Machine-learning estimates, not calculations

crystal	space group	system	theory	remark	result
zircon-type ZrSiO$_{4}$	-	interstitial Cl atom paired with an interstitial K atom (Cl$_{\mathrm{i}}$–K$_{\mathrm{i}}$)	ML-DFT-HSE06	shallow levels aren't counted	donor level (+1/0) above E$_{v}$ 3.49 eV
magnesium monoxide	-	La atom occupying a Mg lattice site paired with a Zn atom occupying a Mg lattice site (LaMg–ZnMg)	ML-estimated DFT-HSE06	shallow levels aren't counted	donor level (+1/0) above E$_{v}$ 5.84 eV
disilicon dinitride oxide	Cmc2$_{1}$	Cl atom occupying an O lattice site paired with a vacant Si site (ClO–VSi)	ML-DFT-HSE06	shallow levels aren't counted	triple acceptor level (−2/−3) above E$_{v}$ 4.3 eV
monoclinic zirconium(IV) oxide	-	Ba atom occupying a Zr lattice site paired with a Cu atom occupying a Zr lattice site (BaZr–CuZr)	ML-DFT-HSE06	shallow levels aren't counted	triple acceptor level (−2/−3) above E$_{v}$ 2.09 eV
elemental silicon	-	interstitial Cu atom paired with an interstitial Li atom (Cu$_{\mathrm{i}}$–Li$_{\mathrm{i}}$)	surrogate DFT-HSE06	shallow levels aren't counted	donor level (+1/0) above E$_{v}$ 0.93 eV
zinc monoxide	-	Br atom occupying an O lattice site paired with a Ti atom occupying a Zn lattice site (BrO–TiZn)	ML-DFT-HSE06	shallow levels aren't counted	double donor level (+2/+1) above E$_{v}$ 2.4 eV
2H-tungsten(IV) sulfide	-	interstitial Cr atom paired with an interstitial F atom (Cr$_{\mathrm{i}}$–F$_{\mathrm{i}}$)	ML-estimated DFT-HSE06	shallow levels aren't counted	donor level (+1/0) above E$_{v}$ 1.02 eV
low quartz (silicon(IV) oxide)	-	Re atom occupying a Si lattice site paired with an Y atom occupying a Si lattice site (ReSi–YSi)	ML-DFT-HSE06	shallow levels aren't counted	acceptor ionization energy (0/−1) 5.27 eV
diamond-cubic Ge	Fd-3m	S on Ge's site next to interstitial Ni	ML-estimated DFT-HSE06	shallow levels aren't counted	double donor level (+2/+1) above E$_{v}$ 0.13 eV
diamond (carbon)	-	Al at a substitutional site paired with Ga at a substitutional site (AlC–GaC)	ML-DFT-HSE06	shallow levels aren't counted	double acceptor level (−1/−2) above E$_{v}$ 4.55 eV
gallium monoarsenide	-	S atom occupying an As lattice site paired with a Zr atom occupying a Ga lattice site (SAs–ZrGa)	ML-DFT-HSE06	shallow levels aren't counted	transition level (+2/0) above E$_{v}$ 1.03 eV
fluorite calcium difluoride	-	Zn atom occupying a Ca lattice site paired with a Zr atom occupying a Ca lattice site (ZnCa–ZrCa)	estimated DFT-HSE06	shallow levels aren't counted	donor level (+1/0) above E$_{v}$ 6.95 eV
hexagonal boron nitride	-	P atom occupying a B lattice site paired with an interstitial Be atom (P$_{\mathrm{B}}$–Be$_{\mathrm{i}}$)	ML-estimated DFT-HSE06	shallow levels aren't counted	double acceptor level (−1/−2) above E$_{v}$ 5.2 eV
c-diindium trioxide	-	Be atom occupying an In lattice site paired with an interstitial Co atom (Be$_{\mathrm{In}}$–Co$_{\mathrm{i}}$)	surrogate DFT-HSE06	shallow levels aren't counted	double donor level (+2/+1) above E$_{v}$ 1.27 eV
indium monophosphide	-	Ga atom occupying a P lattice site paired with a S atom occupying a P lattice site (GaP–SP)	ML-predicted DFT-HSE06	shallow levels aren't counted	double donor level (+2/+1) above E$_{v}$ 0.26 eV
monoclinic HfO2	P21/c	W on Hf's site next to interstitial Fe	ML-DFT-HSE06	shallow levels aren't counted	double donor level (+2/+1) above E$_{v}$ 3.2 eV
β-Ga2O3	C2/m	Ag on Ga's site next to Ti on Ga's site	ML-estimated DFT-HSE06	shallow levels aren't counted	double donor level (+2/+1) above E$_{v}$ 0.27 eV
tetragonal SrTiO3	I4/mcm	Be on Sr's site next to interstitial Na	ML-predicted DFT-HSE06	shallow levels aren't counted	donor level (+1/0) above E$_{v}$ 3.37 eV
4H-carborundum	P6$_{3}$mc	Cl atom occupying a C lattice site paired with an interstitial N atom (Cl$_{\mathrm{C}}$–N$_{\mathrm{i}}$)	estimated DFT-HSE06	shallow levels aren't counted	donor level (+1/0) above E$_{v}$ 2.46 eV
HfSiO4	I41/amd	As on O's site next to Sn on Hf's site	ML-predicted DFT-HSE06	shallow levels aren't counted	double donor level (+2/+1) above E$_{v}$ 1.88 eV
gallium mononitride	-	Ag atom occupying a Ga lattice site paired with a B atom occupying a Ga lattice site (AgGa–BGa)	ML-DFT-HSE06	shallow levels aren't counted	acceptor ionization energy (0/−1) 0.93 eV
rhombohedral lanthanum aluminium oxide	R$\bar{3}$c	As atom occupying a La lattice site paired with a Ge atom occupying an Al lattice site (AsLa–GeAl)	surrogate DFT-HSE06	shallow levels aren't counted	transition level (−1/−3) above E$_{v}$ 4.79 eV
beta-trisilicon tetranitride	-	Ca atom occupying a Si lattice site paired with a Ga atom occupying a Si lattice site (CaSi–GaSi)	ML-estimated DFT-HSE06	shallow levels aren't counted	donor level (+1/0) above E$_{v}$ 0.28 eV
α-Al2O3	R-3c	Hf on Al's site next to Na on Al's site	surrogate DFT-HSE06	shallow levels aren't counted	double donor level (+2/+1) above E$_{v}$ 0.2 eV